Estimated by a model fitted to DFT

Within ML-estimated HSE06, a manganese interstitial beside barium substituting for hafnium in monoclinic HfO2 (P21/c) (remark: shallow levels aren't counted) is found to have a transition level for +2/+1 relative to the VBM of 1.81 eV.